Output of a DFT surrogate for real and hypothetical materials (not calculations)

formula, symmetry, case, functional, result
K2AgO(NO3), Pca21, -, ML-DFT (r2SCAN), mean atomic volume 17.0 Å3/atom
Y2Ag2SeS3, Cm, at a temperature of 300 K, ML-DFT (r2SCAN), median heat-carrier MFP 26.7 nm